Calculated results with some random noise added

Crystal & System & Theory & Remark & Position of the -6/-8 level above the VBM [eV] \\
\hline
polar orthorhombic HfO2 & Ta substituting for Hf next to the N-on-O substitution & approximate HSE06 & some electrons of N_O–Ta_Hf(-6) may be the host's own; N_O–Ta_Hf(-6) may not be converged; some electrons of N_O–Ta_Hf(-8) may be the host's own; N_O–Ta_Hf(-8) may not be converged & 5.93 \\